| Compound | Space group | System | Theory | Remark | Result |
|---|---|---|---|---|---|
| Ni2CdF6 | Pbcn | (311) surface | ML-r2SCAN+rVV10 | - | ionization potential (IP) 7.15 eV |
| aluminum (001)/orthorhombic perovskite-structured sodium tantalate (010) interface | - | - | ML-r2SCAN+rVV10 | this method failed a lab check | work of interfacial separation per unit area 0.66 J/m^2 |
| Ho2CuMo2O14Pd2 (010) | P-1, #2 | from the bulk band edges | ML-hybrid DFT (HSE06) | 4f levels left out | ionization potential (IP) 8.15 eV |
| Cu9S8 | Fm-3m, #225 | - | ML-DFT (r2SCAN) | - | bulk resistivity at room temperature 50 μΩ·cm |
| film of Ru5Si3 (100) on indium fluoride (0001) | - | - | ML-r2SCAN+rVV10 | this method failed a lab check | interface separation energy 1.37 J/m^2 |
| CaNb2O4 | Cmcm | - | ML-DFT (r2SCAN) | - | G 84 GPa |
| bilayer InS | - | - | ML-r2SCAN+rVV10 | this method failed a lab check | separation work 0.244 J/m^2 |
| potassium azide (100) grown on silica (100) (P4_32_12), lattice match 2 | - | - | ML-r2SCAN+rVV10 with HSE06 band edges | - | valence-band offset (KN3 minus SiO2) 2.42 eV |
| FeAl4Ti3O12 | C2/c, #15 | - | ML-r2SCAN+U | - | hole effective mass m_h* 24.8 m_0 |
| CrSmS3 (100) | Pnma, #62 | from the bulk band edges | ML-hybrid DFT (HSE06) | 4f levels left out | ionization potential (IP) 6.17 eV |
| amorphous Te90Nb10 oxide | - | - | ML-r2SCAN+rVV10 | a learned potential made the glass | per-atom formation energy -1.28 eV atom⁻¹ |
| ordered GdSe0.25S1.75 (110) | P4/nmm, #129 | - | ML-r2SCAN+rVV10 | - | vacuum work function 4.18 eV |